Estimated by a model fitted to DFT

| crystal | symmetry | case | method | remark | result |
|---|---|---|---|---|---|
| beta-Si3N4 | P63/m | B on Si's site next to a vacancy of Si | estimated HSE06 | shallow levels aren't counted | +1/0 charge-state transition energy above the VBM 0.4 eV |
| wurtzite ZnO | P63mc | Al_Zn-Si_O complex | surrogate HSE06 | shallow levels aren't counted | ε(+3/+1) − E_V 0.45 eV |
| anatase TiO2 | - | Ga in place of one Ti atom beside Cu replacing a Ti atom | surrogate HSE06 | shallow levels aren't counted | thermodynamic charge transition level (+1/0) from the valence band 0.62 eV |
| zinc-blende CdTe | - | interstitial F as a nearest neighbour of As at a site normally held by Te | ML-estimated HSE06 | shallow levels aren't counted | transition level above valence band (0/-2) 0.69 eV |
| rutile GeO2 | - | P on Ge's site next to Y on Ge's site | ML-estimated HSE06 | shallow levels aren't counted | position of the +1/0 level above the VBM 0.44 eV |
| zinc-blende AlAs | - | nearest-neighbor pair of Ca at an Al site and a Be_Al substitution | ML-predicted HSE06 | shallow levels aren't counted | thermodynamic -1/-2 level above the valence band 0.78 eV |
| bixbyite Sc2O3 | - | W on the Sc site next to Zr on the Sc site | ML-estimated HSE06 | shallow levels aren't counted | (+4/+3) level measured from the valence band maximum 2.11 eV |
| β-Ga2O3 | - | Si on the O site beside a Fe atom occupying a Ga site | estimated HSE06 | shallow levels aren't counted | transition level above valence band (+1/0) 2.63 eV |
| zinc-blende InP | F-43m | 1NN complex of substitutional Ga on the P site with Nb on the In sublattice | estimated HSE06 | shallow levels aren't counted | ε(+1/0) above the valence band maximum 0.44 eV |
| monoclinic ZrO2 | - | La_Zr-Na_Zr complex | surrogate HSE06 | shallow levels aren't counted | location of ε(-1/-2) above the valence band edge 1.14 eV |
| zircon (ZrSiO4) | - | 1NN complex of Cu substituting for Zr with a single F atom replacing O | ML-estimated HSE06 | shallow levels aren't counted | -1/-2 level relative to the VBM 3.07 eV |
| 2H-MoS2 | P63/mmc | Sr atom occupying a Mo site next to an extra, interstitial Li atom | ML-estimated HSE06 | shallow levels aren't counted | transition level above valence band (0/-1) 0.28 eV |